Estimated by a model fitted to DFT

[estimated r2SCAN+rVV10] F-43m InAs(110) on a Fddd Ag₂SeO₄(011) substrate: interface separation energy = 0.95 J m⁻²
[estimated r2SCAN+rVV10] P4mm BaTiO₃(110) on a Pnma Ca₃AsN(100) substrate: interface separation energy = 0.95 J m⁻²
[estimated r2SCAN+rVV10] R-3m PtTe(0001) on I-42d CuInSe2(101) (remark: this method failed a lab check: work of separation): interface separation energy = 0.39 J m⁻²
[estimated r2SCAN+rVV10] Im-3m Mo(100) on a R-3m CaCN₂(11-20) substrate (remark: this method failed a lab check: work of separation): interface separation energy = 1.55 J m⁻²
[estimated r2SCAN+rVV10] Fd-3m YRh₂(111) on a R-3c Ti₂O₃(0001) substrate: interface separation energy = 3.29 J m⁻²
[estimated r2SCAN+rVV10] YSi(111)/Fe(110) interface (remark: this method has passed no lab check, and failed one on pairs that react): work of interfacial separation per unit area = 3.13 J m⁻²
[estimated r2SCAN+rVV10] P6₃/mmc Zr(0001) on a P6₃/mmc Nb₄AlC₃(0001) substrate: interface separation energy = 4.52 J m⁻²
[estimated r2SCAN+rVV10] corundum-structured Al₂O₃(0001)/CuPd(110) interface (remark: this method failed a lab check: a work of adhesion's change between two substrates): work of interfacial separation per unit area = 1.39 J m⁻²
[estimated r2SCAN+rVV10] R3m NiS(11-20) on a P4/mmm NbRu(111) substrate: interface separation energy = 3.37 J m⁻²
[estimated r2SCAN+rVV10] Nb₂O₅(111)/Sc(0001) interface (remark: this method failed a lab check: a work of adhesion's change between two substrates): work of interfacial separation per unit area = 3.64 J m⁻²
[estimated r2SCAN+rVV10] Pm-3m LiTl(110) on an I-43d Cu₁₅Si₄(110) substrate: interface separation energy = 2.07 J m⁻²
[estimated r2SCAN+rVV10] Pm-3m TmIn₃(100) on a P4₂/nmc ZrO₂(001) substrate (remark: this method failed a lab check: work of separation): interface separation energy = 1.36 J m⁻²
[estimated r2SCAN+rVV10] R3m NiS(11-20) on a R-3m B₁₃C₂(01-15) substrate: interface separation energy = 2.6 J m⁻²
[estimated r2SCAN+rVV10] P6₃/mmc Sr(10-10) on a Pm-3m LuPd(100) substrate: interface separation energy = 2.05 J m⁻²
[estimated r2SCAN+rVV10] Fm-3m ZrN(100) on a R-3m MgCN₂(01-12) substrate (remark: this method failed a lab check: work of separation): interface separation energy = 1.44 J m⁻²
[estimated r2SCAN+rVV10] CuZn(110) on Mo-ended Mo2B(001) (CuAl2 structure) (remark: this method has passed no lab check, and failed one on pairs that react): work of interfacial separation per unit area = 3.71 J m⁻²